Neither calculated nor measured, every value below is a machine-learned model's estimate of what the named method would find. Some random noise has been added.

The segregation energy for B occupying one Si site at the junction of ErAs (rock salt) and Si(100) (remark: an idealized interface), according to ML-estimated DFT (r2SCAN), is -0.6 eV.
The ML-estimated hybrid DFT (HSE06) prediction for the binding energy (positive if they attract) (between neutral defects) of a Cd_Ga-Fe_i pair in zinc blende GaAs is about 1.7 eV.
ML-estimated hybrid DFT (HSE06) predicts the binding energy (positive if they attract) (between neutral defects) for a Ta-on-In substitution adjacent to a Co-on-Ga substitution in CuAu-type GaInAs₂ (alloy in an ordered configuration) to be 0.5 eV.
With the ML-estimated DFT (r2SCAN) functional, the bulk-to-interface transfer energy (dopant energy at the best interface site minus that in the semiconductor) for the P-on-Si substitution at an interface site in the HfW2/Si(110) stack (remark: an idealized interface) works out to -1.55 eV.
For N on F's site next to interstitial Nb in CaF2 (Fm-3m), ML-estimated hybrid DFT (HSE06) gives the pairing energy for neutral pair from neutral constituents (> 0 is attractive) as 8.3 eV.
This section concerns interstitial Au next to interstitial N in HfO2 (Pca21), whose association energy (positive means attraction) for neutral defects in ML-estimated hybrid DFT (HSE06) is 1.6 eV.
In the case of the Sb_Al–Si_Al center in θ-Al2O3 (No. 12), the binding energy (positive if they attract) (between neutral defects) from ML-estimated hybrid DFT (HSE06) is about 1.2 eV.
The entry for Be on the Si sublattice at the boundary between Si(100) and a film of W (remark: an idealized interface) records the ML-estimated DFT (r2SCAN) best-site segregation energy as about -1.75 eV.
In the case of an interstitial Ni atom at the interface of Si(100) with an overlayer of Y5Ge3 (Mn5Si3 type) (remark: an idealized interface), the segregation energy from ML-estimated DFT (r2SCAN) is -1.1 eV.
